Machine-learning estimates, not calculations

Fe at an interstitial site with As on the O sublattice as its nearest neighbour in polar orthorhombic HfO2 was studied in estimated HSE06, where its charge-conserving binding energy for As_O(+3) + Fe_i(+2) → As_O–Fe_i(+5) equals -0.15 eV.